crystal & theory & remark & work of separation [J/m²] \\
\hline
monoclinic SrSiO3(11-1) grown on cubic MgO(100) & ML-r²SCAN+rVV10 & this method failed a lab check & 0.53 \\
tetragonal Pt2Si(101) grown on orthorhombic BaBr2(001) & ML-r²SCAN+rVV10 & this method failed a lab check & 0.61 \\
tetragonal MoB(001) grown on hexagonal MoSe2(0001) & ML-r²SCAN+rVV10 & this method failed a lab check & 0.84 \\
orthorhombic FeAs2(010) grown on hexagonal AlN(10-10) & ML-r²SCAN+rVV10 & this method failed a lab check & 1.32 \\
InSe(0001) (P6_3/mmc) grown on hexagonal PtSn(10-11) & ML-r²SCAN+rVV10 & this method failed a lab check & 0.74 \\
cubic HoRh(111) grown on cubic NdHg(111) & ML-r²SCAN+rVV10 & this method failed a lab check & 2.99 \\
tetragonal YVO4(110) grown on hexagonal AlN(10-10) & ML-r²SCAN+rVV10 & this method failed a lab check & 1.66 \\
tetragonal NbP(001) grown on hexagonal MoTe2(0001) & ML-r²SCAN+rVV10 & this method failed a lab check & 1.72 \\
trigonal CaSb2O6(10-12) grown on cubic BeSe(100) & ML-r²SCAN+rVV10 & this method failed a lab check & 1.53 \\
cubic LaTe(100) grown on cubic Pd(100), lattice match 4 & ML-r²SCAN+rVV10 & this method failed a lab check & 2.89 \\
Fm-3m Al(100) on Pca21 CoAsS(010) & ML-r²SCAN+rVV10 & this method failed a lab check & 1.61 \\
Pm-3m Ca3BiN(110) on P63/m Si3N4(10-10) & ML-r²SCAN+rVV10 & this method failed a lab check & 2.33 \\
hexagonal V2GaC(0001) grown on cubic FeCo(110) & ML-r²SCAN+rVV10 & this method failed a lab check & 5.35 \\
cubic K2O(111) grown on cubic BaS(100) & ML-r²SCAN+rVV10 & this method failed a lab check & 0.33 \\
cubic Pb(110) grown on hexagonal NbB2(0001), lattice match 3 & ML-r²SCAN+rVV10 & this method failed a lab check & 2.61 \\
hexagonal ZnO(11-20) grown on orthorhombic SiS2(110), lattice match 2 & ML-r²SCAN+rVV10 & this method failed a lab check & 0.35 \\
rhombohedral Sb(0001) grown on tetragonal CuInTe2(110) & ML-r²SCAN+rVV10 & this method failed a lab check & 0.32 \\
cubic YPt2(110) grown on hexagonal Pd2Si(10-10) & ML-r²SCAN+rVV10 & this method failed a lab check & 3.35 \\
cubic HgF2(100) grown on cubic SrTiO3(110), lattice match 3 & ML-r²SCAN+rVV10 & this method failed a lab check & 2.06 \\
tetragonal AlInAs2(112) [zincblende (110)] grown on orthorhombic Gd3NbO7(010) & ML-r²SCAN+rVV10 & this method failed a lab check & 1.06 \\
monoclinic ZnV2O6(10-1) grown on orthorhombic In4Se3(010) & ML-r²SCAN+rVV10 & this method failed a lab check & 0.31 \\
cubic Si(111) grown on orthorhombic SiS2(100) & ML-r²SCAN+rVV10 & this method failed a lab check & 0.52 \\
Fd-3m YRh2(100) on R-3m NaRhO2(10-14) & ML-r²SCAN+rVV10 & this method failed a lab check & 2.57 \\
Fd-3m ZnGa2O4(110) on Pna21 MgGeN2(100) & ML-r²SCAN+rVV10 & this method failed a lab check & 2.50 \\